Machine-learning estimates, not calculations

We ran estimated hybrid DFT (HSE06) on Nb at the Cu position next to F at the O position in cuprite (dicopper oxide) and found that its binding energy (positive if they attract) (F_O(-1) + Nb_Cu(+1) → F_O–Nb_Cu(0)) is 0.97 eV.
When a Si self-interstitial next to substitutional Pt in diamond cubic elemental silicon (space group Fd-3m, #227) is calculated with estimated hybrid DFT (HSE06), the binding energy (positive if they attract) (between neutral defects) is 2.51 eV.
We ran ML-estimated hybrid DFT (HSE06) on In on C's site next to Si on C's site in C (space group Fd-3m) and found that its binding energy (positive if they attract) (In_C(-1) + Si_C(0) → In_C–Si_C(-1)) is -2.66 eV.
We ran ML-predicted hybrid DFT (HSE06) on Ge on Zn's site next to interstitial O in InGaZnO4 (space group P2/m) (an ordered alloy) and found that its binding energy (positive if they attract) (between neutral defects) is 2.18 eV.
We ran estimated hybrid DFT (HSE06) on Nb at the Sc position next to F at the O position in cubic scandium(III) oxide and found that its binding energy (positive if they attract) (between neutral defects) is 0.44 eV.
When B on Ga's site next to Hf on Ga's site in zinc-blende GaAs (space group F-43m) is calculated with estimated hybrid DFT (HSE06), the binding energy (positive if they attract) (between neutral defects) is 0.03 eV.
We ran ML-estimated hybrid DFT (HSE06) on Br on O's site next to a vacancy of O in HfO2 (space group Pca21) and found that its binding energy (positive if they attract) (Br_O(+1) + v_O(+1) → Br_O–v_O(+2)) is 0.46 eV.
We ran ML-hybrid DFT (HSE06) on Hf at the La position next to Cl at the O position in A-lanthanum(III) oxide and found that its binding energy (positive if they attract) (Fermi level at mid-gap) is 0.43 eV.
When Ti at the Mo position next to As at the S position in molybdenite (molybdenum(IV) sulfide) (space group P6₃/mmc, #194) is calculated with ML-estimated hybrid DFT (HSE06), the binding energy (positive if they attract) (As_S(0) + Ti_Mo(0) + h⁺ → As_S–Ti_Mo(+1)) is 0.49 eV.
We ran ML-predicted hybrid DFT (HSE06) on vanadium at the Si position next to Cl at the Si position in 4H-carborundum and found that its binding energy (positive if they attract) (Fermi level at mid-gap) is 0.78 eV.
When Mg on Ga's site next to Mn on Ga's site in beta-Ga2O3 (space group C2/m) is calculated with ML-hybrid DFT (HSE06), the binding energy (positive if they attract) (Mg_Ga(0) + Mn_Ga(+1) → Mg_Ga–Mn_Ga(+1)) is 0.71 eV.
When a vacancy on the Hf sublattice next to Te at the O position in hafnium zirconate (space group Pc, #7) (modeled as an ordered alloy) is calculated with ML-estimated hybrid DFT (HSE06), the binding energy (positive if they attract) (Te_O(+2) + v_Hf(0) → Te_O–v_Hf(+2)) is 6.61 eV.
We ran ML-hybrid DFT (HSE06) on Sc at the Ge position next to P at the Ge position in α-quartz germanium oxide (space group P3₁21, #152) and found that its binding energy (positive if they attract) (Fermi level at mid-gap) is 1.22 eV.
We ran ML-estimated hybrid DFT (HSE06) on Zn at the La position next to W at the La position in rhombohedral perovskite lanthanum aluminum oxide and found that its binding energy (positive if they attract) (W_La(-2) + Zn_La(-1) → W_La–Zn_La(-3)) is 0.32 eV.
We ran ML-predicted hybrid DFT (HSE06) on a Li interstitial defect next to Sc at the Si position in β-trisilicon tetranitride and found that its binding energy (positive if they attract) (Sc_Si(0) + Li_i(+1) → Sc_Si–Li_i(+1)) is 0.46 eV.
We ran ML-predicted hybrid DFT (HSE06) on Ca on Zr's site next to interstitial Cu in monoclinic ZrO2 (space group P21/c) and found that its binding energy (positive if they attract) (Ca_Zr(-1) + Cu_i(+2) → Ca_Zr–Cu_i(+1)) is 1.3 eV.